Properties predicted by machine learning for materials that may not exist

- strontium manganese fluoride (SrMn₂F₈) (space group #12): ML-r2SCAN and HSE06 ionic dielectric constant ε_ion 5.3